Predictions of a model fitted to DFT for materials that may not exist.

Crystal  Space group  Theory  Resistivity–mean free path product along the best axis [×10⁻¹⁶ Ω m²]
CsAg2H4  Imma  ML-r2SCAN+rVV10  20.7
Sc8Cr10Sn2Ru3Rh12  P4/mmm  ML-r2SCAN  19.8
BaPd5Ga  I-4m2  ML-r2SCAN  21.9
Ba$_{5}$PtAg  P2$_{1}$/m  ML-r2SCAN  43.9
Sb(SeO4)2  P-3m1  ML-r2SCAN+rVV10  31.6
Hf$_{2}$AsSi$_{2}$  C2/m  ML-r2SCAN  18.5
Zr$_{2}$Ir$_{4}$Zn$_{3}$  C2/m  ML-r2SCAN  13.1
BaSrLa$_{2}$Cu$_{2}$Ir$_{2}$  R3m  ML-r2SCAN+rVV10  25.1
ZrAl$_{3}$Sn$_{2}$  P4/mmm  ML-r2SCAN  10.5
TiFe2Al  P42/mmc  ML-r2SCAN  13.6
Mn$_{2}$Fe$_{5}$Co$_{5}$Ge$_{6}$  P$\bar{3}$1m  ML-r2SCAN  12.5
Tm$_{2}$NiGe$_{4}$Au$_{3}$  Cmmm  ML-r2SCAN  14.6
Y5Sc4Rh4  I4/m  ML-r2SCAN  20.4
Ba$_{2}$Rh$_{4}$As$_{3}$Si  P$\bar{4}$m2  ML-r2SCAN  12.8
Pd3Cu2In2  C2/m  ML-r2SCAN  8.6
BaPtGe2  R-3m  ML-r2SCAN  16.7
Sr$_{2}$WGa$_{4}$Rh$_{3}$  P$\bar{4}$m2  ML-r2SCAN  13.8
Ti5Mg4Cu  P4/mmm  ML-r2SCAN  15.0
Al6Co6Ge10PdAu2  Pm  ML-r2SCAN  14.3
Ti$_{4}$MgGaO$_{2}$  P$\bar{6}$m2  ML-r2SCAN  17.3
Rh2AgAu  P4mm  ML-r2SCAN  8.7
ErMn2Ge2  I4/mmm  ML-r2SCAN  24.4
Sr$_{2}$Cu$_{2}$Sn  Immm  ML-r2SCAN  32.3
Ni₆TbGe₄  #166  ML-r2SCAN  11.0
BaAgGe$_{2}$  Cmcm  ML-r2SCAN  14.2
Y$_{10}$Ga$_{5}$Cu$_{15}$Si$_{12}$Rh$_{8}$  P$\bar{4}$m2  ML-r2SCAN  14.0
Ho$_{2}$Ta$_{3}$TiHgMo$_{4}$  R$\bar{3}$m  ML-r2SCAN  13.6
Ba$_{6}$Zn$_{21}$CuIr$_{2}$  Cmm2  ML-r2SCAN  19.9
Nb2Fe3Ru  P4/mmm  ML-r2SCAN  10.3
Ca3Ru2Si4  C2/m  ML-r2SCAN  16.1
ZnPd$_{3}$In$_{2}$  Imm2  ML-r2SCAN  9.5
TiFeBa  Imma  ML-r2SCAN  21.8